Rough figures, taken from calculations and perturbed at random.

Within approximate HSE06 + SOC, the E<sub>c</sub>(second layer) - E<sub>c</sub>(first layer) for an AlGaSb (Al content 12.5%)/InAs heterostructure on a (001) GaSb substrate comes to about -0.84 eV.
For a Hg<sub>0.375</sub>Zn<sub>0.625</sub>S<sub>0.6875</sub>Te<sub>0.3125</sub>/ZnCdS (Zn content 50%) heterostructure on a (001) GaAs substrate, the approximate HSE06 + SOC E<sub>c</sub>(second layer) - E<sub>c</sub>(first layer) is about 0.46 eV.
The predicted E<sub>c</sub>(second layer) - E<sub>c</sub>(first layer) for an In<sub>0.5625</sub>Al<sub>0.4375</sub>As<sub>0.8125</sub>P<sub>0.1875</sub>/InAlP (In content 93.75%) heterostructure on a (110) InP substrate, using approximate HSE06 + SOC, is -0.15 eV.
Applied to an InAlAs (In content 25%)/InGaAs (In content 56.25%) heterostructure on a (001) InP substrate, approximate HSE06 + SOC gives the E<sub>c</sub>(second layer) - E<sub>c</sub>(first layer) as -0.9 eV.
In approximate HSE06 + SOC, the E<sub>c</sub>(second layer) - E<sub>c</sub>(first layer) associated with a HgMgTe (Hg content 43.75%)/HgMgTe (Hg content 25%) heterostructure on a (001) CdTe substrate is about 0.34 eV.
Applied to GaAs0.5P0.5/In0.4375Ga0.5625P on GaAs(001), approximate HSE06 + SOC gives the E<sub>c</sub>(second layer) - E<sub>c</sub>(first layer) as -0.18 eV.
Note on an InAlN (In content 6.25%)/AlGaN (Al content 87.5%) heterostructure on a (0001) AlN substrate: E<sub>c</sub>(second layer) - E<sub>c</sub>(first layer) with approximate HSE06 + SOC is about 0.07 eV.
The short answer is that the approximate dielectric-dependent hybrid + SOC E<sub>c</sub>(second layer) - E<sub>c</sub>(first layer) for a β-(Al<sub>0.125</sub>Ga<sub>0.875</sub>)<sub>2</sub>O<sub>3</sub>/β-Al<sub>0.75</sub>In<sub>0.25</sub>GaO<sub>3</sub> heterostructure on a (001) β-Al<sub>0.25</sub>Ga<sub>1.75</sub>O<sub>3</sub> substrate is about 0.00 eV.
